A fitted model's guesses for materials that may not exist.

[ML-r2SCAN] Nb3Si2C (P4132), Si and Nb on each other's sites, charge: 0: energy to exchange two nearby atoms = 4.1 eV
[ML-r2SCAN] orthorhombic LuCsO3 (Pnma), at T = 300 K: isotopically pure lattice thermal conductivity = 3.0 W/(m K)
[ML-r²SCAN+rVV10] monoclinic Ba2LaAg5S6 (C2/m), (10-1) slab: surface energy = 0.6 J/m2
[ML-HSE06] trigonal BaTiTeO6 (P-31c): electronic permittivity = 3.5
[ML-r²SCAN+rVV10] film of tetragonal Ti4O5(100) on cubic LaMg(100) (remark: this method failed a lab check): work of separation = 2.1 J/m²
[ML-r²SCAN+rVV10] film of cubic BaTe(100) on tetragonal SrTiN2(001) (remark: this method failed a lab check): work of separation = 0.5 J/m²
[ML-r2SCAN] a-ZrO2 covered by Ni3Pt, interfacial oxygen 4.5 nm⁻² (remark: a learned potential made the glass): unrelaxed work of separation = 2.6 J/m²
[ML-r²SCAN+rVV10] Pd(111) on Li-ended LiAlO2(101) (γ-LiAlO2 structure) (remark: this method failed a lab check): work of separation = 0.8 J/m²
[ML-r²SCAN+rVV10] ZrSiO4(100) (zircon type)–Sb(0001) interface (remark: this method failed a lab check): work of separation = 0.3 J/m²
[ML-r²SCAN+D3] non-crystalline germanium-arsenic-tellurium (41 at.% Ge, 23 at.% As and 36 at.% Te) (remark: a learned potential made the glass): formation energy = 0.1 eV/atom
[ML-HSE06 on a learned potential's paths] monoclinic GaNbO4 (C2/m), oxygen vacancy migration, ion charge: -2, path: the easiest: migration barrier = 0.8 eV
[ML-r²SCAN+rVV10 with HSE06 band edges] Fm-3m Co2FeSi(110) on Fd-3m Si(110) (remark: this method failed a lab check): electron barrier = 0.5 eV
[ML-r2SCAN] orthorhombic TlSiS2 (Pnma), neutral V(S) defect, in the sulfur-rich limit: defect formation energy = 2.3 eV
[ML-r²SCAN with HSE06's shift] amorphous C72Al21W7 oxide (remark: a learned potential made the glass; this method failed a lab check): predicted Tauc gap = 4.9 eV
[ML-r2SCAN] monoclinic Cs4Rb2Zn2O5 (C2/m): hole mass = 13 m_e
[ML-r²SCAN+rVV10] C6H10Ba2O12S2 (P21/m): predicted band gap = 4.0 eV
[ML-r2SCAN] orthorhombic Sc2Nb2Ni2P3 (Cmmm), neutral V(Ni) defect, in the nickel-rich limit: defect formation energy = 1.3 eV
[ML-r2SCAN] CeRhGe3 (Pm-3n), (110) surface: work function = 3.8 eV
[ML-r²SCAN+U and HSE06] monoclinic BaV8O20 (P2): electronic permittivity = 4.3
[ML-r2SCAN] tetragonal Sc2AlHfRu4 (P4/mmm): predicted band gap = 0.0 eV
[ML-r²SCAN+rVV10 with HSE06 band edges] P6/mmm YbSi2(10-11) on Pnnm FeAs2(101) (remark: this method failed a lab check): electron barrier = 0.8 eV
[ML-r2SCAN] Tl2YSc5Te10 (C2/m): mean lattice thermal conductivity with one isotope of each element at 300 K by the Boltzmann equation in r2SCAN = 0.5 W/(m K)
[ML-r²SCAN, quasi-harmonic to first order] tetragonal La2Cu4AuSi3 (P-4m2): mean linear thermal expansion at 300 K by r2SCAN = 13 10⁻⁶/K
[an ML model of the study of adsorption in HSE06 (starting from r²SCAN's structures)] monoclinic MgPdCu (P21/m), (100) slab: adsorption energy of O by HSE06 = 0.0 eV
[ML-r²SCAN, quasi-harmonic to first order] monoclinic CuAl2O4 (C2/m): mean linear thermal expansion at 300 K by r2SCAN = 6 10⁻⁶/K
[ML-r²SCAN+rVV10] YF3(010) (β-YF3 type)–Sr(001) interface (remark: this method failed a lab check): work of separation = 0.4 J/m²
[ML-r2SCAN] tetragonal Ba3W2O7 (I4/mmm), (001) slab: work function = 1.5 eV
[ML-r²SCAN+rVV10 with HSE06 band edges] HfO2(110) (Pca21)/hexagonal BeO(10-10) stack: valence offset (film less substrate) = 0.4 eV
[ML-r2SCAN] hexagonal SmTiTl (P63/mmc) (remark: 4f levels left out): predicted band gap = 0.0 eV
[ML-r²SCAN with HSE06 band edges] monoclinic Pr3Ag4SbWSe7 (Cc), H(Sb) defect (remark: further charges may be stable; 4f levels left out): transition level above valence band (0/-1) = 0.6 eV
[ML-r2SCAN] orthorhombic Sr2PdO4 (Imma), (110) slab: surface energy = 0.9 J/m2
[ML-r²SCAN+rVV10] non-crystalline Si25.5Zr10.4Al4O24.6N35.5 (remark: a learned potential made the glass): density = 3.7 g/cm³